According to ML-HSE, Al on Mg's site in AgMg2InSe4 in Cm (remark: further charges may be stable) has a charge-state transition level (+/0) referenced to the VBM of 1.1 eV. According to ML-HSE, Ga-site Si (SiGa) in Lu3Ga5O12 garnet (remark: further charges may be stable) has a charge-state transition level (+/0) referenced to the VBM of 5.3 eV. At the ML-r2SCAN with HSE06 band edges level, Se on As's site in Ti2RhIrAs2 in Pm (remark: further charges may be stable) shows a charge-state transition level (+/0) referenced to the VBM of 1.7 eV. According to ML-HSE, a vacant Ag site (VAg) in calcium silver copper fluoride CaAgCu2F8 in No. 82 (remark: further charges may be stable) has a charge-state transition level (+/0) referenced to the VBM of 0.1 eV. According to ML-HSE, interstitial Ca (Ca_i) in Ca2BiSbTe2S3 in No. 6 (remark: further charges may be stable) has a charge-state transition level (+/0) referenced to the VBM of 1.1 eV. According to ML-HSE, Si on B's site in Ca3(BO3)2 in R-3c (remark: further charges may be stable) has a charge-state transition level (+/0) referenced to the VBM of 3.5 eV. At the ML-HSE level, O-site Cl (ClO) in barium gold oxide BaAu2O4 in No. 88 (remark: further charges may be stable) shows a charge-state transition level (+/0) referenced to the VBM of 2.3 eV. According to ML-r2SCAN with HSE06 band edges, Ga-site Si (SiGa) in gallium aluminum oxide GaAlO3 in No. 12 (remark: further charges may be stable) has a charge-state transition level (+/0) referenced to the VBM of 5.1 eV.